# Properties predicted by machine learning for known or invented materials (not calculations)

Calculations on Te0.66Al0.19Pb0.15O1.755 glass with ML-r2SCAN+rVV10 (remark: a learned potential made the glass) yield a volumetric mass density of 5.62 g/cc.
Calculations on amorphous Co57B29Y14 with ML-r²SCAN (remark: a learned potential made the glass) yield a volumetric mass density of 6.98 g/cc.